Machine-learning estimates, not calculations

cubic lanthanum monoselenide (100)/cubic zirconia (111) interface by surrogate r²SCAN+rVV10 (remark: this method failed a lab check: work of separation) → ideal work of separation 1.01 J m⁻²
magnesium carbonate (10$\bar{1}$4) covered by osmium (0001) by surrogate r²SCAN+rVV10 (remark: this method failed a lab check: a work of adhesion's change between two substrates) → ideal work of separation 0.65 J m⁻²
polar orthorhombic hafnia-type hafnium oxide (110) covered by magnesium (0001) by surrogate r²SCAN+rVV10 (remark: this method failed a lab check: a work of adhesion's change between two substrates) → ideal work of separation 1.18 J m⁻²
tetragonal PdHg (110)/δ-TaNi$_3$ (100) interface by surrogate r²SCAN+rVV10 → ideal work of separation 3.21 J m⁻²
orthorhombic V$_6$Si$_5$ (110)/monoclinic molybdenum dioxide (10$\bar{1}$) interface by surrogate r²SCAN+rVV10 → ideal work of separation 2.5 J m⁻²
monoclinic Cu$_6$Sn$_5$ (001)/trigonal CaZn$_2$P$_2$ (0001) interface by surrogate r²SCAN+rVV10 (remark: this method failed a lab check: work of separation) → ideal work of separation 1.11 J m⁻²
orthorhombic potassium aurate (011)/CaFe2O4-type strontium yttrium oxide (100) interface by surrogate r²SCAN+rVV10 → ideal work of separation 0.71 J m⁻²
cubic lutetium monosulfide (100)/rhombohedral Ba$_2$NF (10$\bar{1}$4) interface by surrogate r²SCAN+rVV10 (remark: this method failed a lab check: work of separation) → ideal work of separation 0.8 J m⁻²
rhombohedral Ba$_3$Nb$_2$O$_8$ (01$\bar{1}$2)/cubic barium stannate (110) interface by surrogate r²SCAN+rVV10 → ideal work of separation 1.44 J m⁻²
bcc chromium (110)/3C-Ag (110) interface by surrogate r²SCAN+rVV10 → ideal work of separation 2.87 J m⁻²
3C-Ag (100)/orthorhombic FeAl$_3$Si$_2$ (001) interface by surrogate r²SCAN+rVV10 → ideal work of separation 2.3 J m⁻²
Pm-3m ScAl3(110) on F-43m BN(110) by surrogate r²SCAN+rVV10 (remark: this method failed a lab check: work of separation) → ideal work of separation 1.42 J m⁻²
cubic HoTl (100)/cubic ErAuSn (110) interface by surrogate r²SCAN+rVV10 (remark: this method failed a lab check: work of separation) → ideal work of separation 2.46 J m⁻²
Pnma Ca2Ge(100) on Pnma BaCl2(100) by surrogate r²SCAN+rVV10 → ideal work of separation 0.62 J m⁻²
P-421c Pd4S(110) on Pnma BiF3(100) by surrogate r²SCAN+rVV10 (remark: this method failed a lab check: work of separation) → ideal work of separation 1.01 J m⁻²
P63/mmc Pt2B(10-10) on Cmcm NbB(010) by surrogate r²SCAN+rVV10 → ideal work of separation 4.78 J m⁻²